ML-r2SCAN predicts that Ca5Mn2Cd (I4/mcm) has an elastic constant (C13) of 21 GPa.
ML-r2SCAN predicts that Ni2Ag3Pt2 (C2/m, No. 12) has a universal anisotropy index of 0.94.
ML-r2SCAN predicts that a neutral titanium vacancy (V(Ti)) in Ti3InC (Pm-3m, No. 221) (Ti-rich) has a unrelaxed formation energy of 2.84 eV.
ML-HSE06 gives NbFe2Te2Se (P2_1/m, No. 11) an estimated band gap with spin-orbit coupling of 0.08 eV.